# Learned estimates of DFT results for possibly hypothetical materials

Calculations on CuF₆N₃Y₄ in P2₁/c (temperature: 300) with ML-r2SCAN yield a lattice contribution to the thermal conductivity at 300 K (directional average, single isotope per element, r2SCAN + BTE) of 3.4 W/(m·K).
Calculations on P₂SiSr in C2/c with ML-r2SCAN yield a lattice contribution to the thermal conductivity at 300 K (directional average, single isotope per element, r2SCAN + BTE) of 1.71 W/(m·K).
Calculations on As₃BaO₁₀TaZn in P4/nmm (at 300 K) with ML-r2SCAN yield a kL (no isotope scattering) of 1.63 W/(m·K).
With ML-r2SCAN+rVV10, we obtain for CaYCuTeSe2 in Cmcm a lattice contribution to the thermal conductivity at 300 K (directional average, single isotope per element, r2SCAN + BTE) of 2.01 W/(m·K).
Calculations on P₄SSn₂Zn₃ in Cmc2₁ with ML-r2SCAN+rVV10 yield a lattice contribution to the thermal conductivity at 300 K (directional average, single isotope per element, r2SCAN + BTE) of 24.7 W/(m·K).
With ML-r2SCAN, we obtain for F₂Fe₂OSr₂Te₂ in I4/mmm (at 300 K) a kL (no isotope scattering) of 2.57 W/(m·K).
With ML-r2SCAN, we obtain for BaFPZn in P4/nmm (at 300 K) a kL (no isotope scattering) of 5.1 W/(m·K).
Calculations on AgAsO₈V₂ in P-3m1 (at 300 K) with ML-r2SCAN yield a kL (no isotope scattering) of 1.53 W/(m·K).
Calculations on Al₄O₁₆Sr₅Ta₂ in P2₁/c (at 300 K) with ML-r2SCAN yield a kL (no isotope scattering) of 2.37 W/(m·K).
Calculations on Al16Cd3HgAs12P4S4 in I-4 (temperature: 300) with ML-r2SCAN yield a lattice contribution to the thermal conductivity at 300 K (directional average, single isotope per element, r2SCAN + BTE) of 6.8 W/(m·K).
Calculations on Pb2CuO2Cl2 in P63/m (at 300 K) with ML-r2SCAN yield a kL (no isotope scattering) of 1.15 W/(m·K).
Calculations on K2Li2NiGeO6 in P-1 (at 300 K) with ML-r2SCAN+U yield a kL (no isotope scattering) of 3.3 W/(m·K).
Calculations on N₅NbSr₅ in Pbcm (at 300 K) with ML-r2SCAN yield a kL (no isotope scattering) of 2.64 W/(m·K).
With ML-r2SCAN+U, we obtain for CrO₇P₂Sr in P2₁/c (at 300 K) a kL (no isotope scattering) of 2.41 W/(m·K).
Calculations on CeScSe₃ in Pnma (at 300 K) with ML-r2SCAN yield a kL (no isotope scattering) of 1.72 W/(m·K).
With ML-r2SCAN, we obtain for MgGeSb2 in I-42d (at 300 K) a kL (no isotope scattering) of 8.8 W/(m·K).
With ML-r2SCAN, we obtain for ZnAs₂ (zinc diarsenide) in I4₁22 (at 300 K) a kL (no isotope scattering) of 4.7 W/(m·K).
With ML-r2SCAN+rVV10, we obtain for AsP₃S₆ in P2₁/m a lattice contribution to the thermal conductivity at 300 K (directional average, single isotope per element, r2SCAN + BTE) of 1.31 W/(m·K).
With ML-r2SCAN, we obtain for LiMgO₃ in Cmcm (at 300 K) a kL (no isotope scattering) of 8.8 W/(m·K).
Calculations on Cs₂IrLa₂O₇ in R-3c (at 300 K) with ML-r2SCAN yield a kL (no isotope scattering) of 2.41 W/(m·K).
Calculations on P₂STe₂ in C2/m with ML-r2SCAN+rVV10 yield a lattice contribution to the thermal conductivity at 300 K (directional average, single isotope per element, r2SCAN + BTE) of 1.54 W/(m·K).
Calculations on Al₂Mg₁₃O₁₆ in R-3m (at 300 K) with ML-r2SCAN yield a kL (no isotope scattering) of 21.0 W/(m·K).
With ML-r2SCAN, we obtain for O₆SiTeZn in P312 a lattice contribution to the thermal conductivity at 300 K (directional average, single isotope per element, r2SCAN + BTE) of 9.1 W/(m·K).
Calculations on Cd₂O₉P₂Tl in C2/c (at 300 K) with ML-r2SCAN yield a kL (no isotope scattering) of 1.21 W/(m·K).